Compound & Symmetry & System & Functional & Remark & Transition level above valence band (0/-1) [eV] \\
\hline
AgAl₃As₂S₂ & P4̄m2, tetragonal & As-on-S antisite defect (AsS) & ML-r2SCAN+rVV10 with HSE06 band edges & further charges may be stable & 1.20 \\